Machine-learning estimates, not calculations

We ran estimated DFT-HSE06 on the Al$_{Hf}$–Cd$_{Hf}$ complex in hafnium zirconate [Pc, No. 7] (chemically ordered alloy) and found that its pair binding energy (> 0 is attractive) for neutral pair from neutral constituents is 1.15 eV.
We ran ML-predicted DFT-HSE06 on As on In's site next to Sn on Ga's site in InGaZnO4 [P2/m] (an ordered alloy) and found that its pair binding energy (> 0 is attractive) for As$_{In}$ (q = 0) + Sn$_{Ga}$ (q = +1) → (As$_{In}$-Sn$_{Ga}$) (q = +1) is 0.12 eV.
When the Cu$_{Hf}$–V$_{Hf}$ complex in ferroelectric orthorhombic hafnium(IV) oxide is calculated with ML-estimated DFT-HSE06, the pair binding energy (> 0 is attractive) for Cu$_{Hf}$ (q = -2) + V$_{Hf}$ (q = -1) → (Cu$_{Hf}$-V$_{Hf}$) (q = -3) is 1.01 eV.
When the H$_{i}$–Mn$_{i}$ complex in theta-aluminum(III) oxide is calculated with estimated DFT-HSE06, the pair binding energy (> 0 is attractive) for E$_F$ at midgap is -0.09 eV.
When As on N's site next to Cu on Ga's site in wurtzite GaN [P63mc] is calculated with ML-predicted DFT-HSE06, the pair binding energy (> 0 is attractive) for As$_{N}$ (q = +1) + Cu$_{Ga}$ (q = 0) + 2 h⁺ → (As$_{N}$-Cu$_{Ga}$) (q = +3) is 2.07 eV.
When the Te$_{O}$–Y$_{In}$ complex in cubic diindium trioxide is calculated with ML-predicted DFT-HSE06, the pair binding energy (> 0 is attractive) for E$_F$ at midgap is 0.22 eV.
When Al on Ge's site next to Sr on Ge's site in rutile GeO2 [P42/mnm] is calculated with surrogate DFT-HSE06, the pair binding energy (> 0 is attractive) for Al$_{Ge}$ (q = -1) + Sr$_{Ge}$ (q = -1) → (Al$_{Ge}$-Sr$_{Ge}$) (q = -2) is 0.01 eV.
When the Te$_{O}$–H$_{i}$ complex in red copper oxide [Pn$\bar{3}$m, No. 224] is calculated with surrogate DFT-HSE06, the pair binding energy (> 0 is attractive) for E$_F$ at the VBM is 0.27 eV.
We ran ML-DFT-HSE06 on the Mn$_{Si}$–Ti$_{Si}$ complex in 4H-carborundum and found that its pair binding energy (> 0 is attractive) for neutral pair from neutral constituents is 0.2 eV.
When P on Si's site next to interstitial Li in diamond cubic Si [Fd-3m] is calculated with ML-DFT-HSE06, the pair binding energy (> 0 is attractive) for P$_{Si}$ (q = +1) + Li$_{i}$ (q = +1) → (P$_{Si}$-Li$_{i}$) (q = +2) is -0.55 eV.
We ran ML-estimated DFT-HSE06 on La on Be's site next to interstitial F in wurtzite BeO [P63mc] and found that its pair binding energy (> 0 is attractive) for neutral pair from neutral constituents is 7.72 eV.
When the Be$_{Ti}$–Y$_{Ti}$ complex in anatase (titanium(IV) oxide) is calculated with ML-DFT-HSE06, the pair binding energy (> 0 is attractive) for E$_F$ at midgap is 0.07 eV.
When the Al$_{Si}$–V$_{Si}$ complex in α-quartz silicon(IV) oxide is calculated with ML-estimated DFT-HSE06, the pair binding energy (> 0 is attractive) for Al$_{Si}$ (q = -1) + V$_{Si}$ (q = -2) → (Al$_{Si}$-V$_{Si}$) (q = -3) is -0.62 eV.
We ran ML-estimated DFT-HSE06 on the In$_{Zr}$–Te$_{O}$ complex in monoclinic zirconium(IV) oxide [P2$_1$/c, No. 14] and found that its pair binding energy (> 0 is attractive) for E$_F$ at the CBM is 0.56 eV.
We ran ML-predicted DFT-HSE06 on the Ti$_{W}$–Zr$_{W}$ complex in 2H-tungsten(IV) sulfide and found that its pair binding energy (> 0 is attractive) for Ti$_{W}$ (q = -1) + Zr$_{W}$ (q = -2) → (Ti$_{W}$-Zr$_{W}$) (q = -3) is -0.92 eV.
We ran estimated DFT-HSE06 on the Sc$_{Al}$–Sn$_{Al}$ complex in wurtzite aluminium nitride and found that its pair binding energy (> 0 is attractive) for Sc$_{Al}$ (q = 0) + Sn$_{Al}$ (q = +1) → (Sc$_{Al}$-Sn$_{Al}$) (q = +1) is -0.02 eV.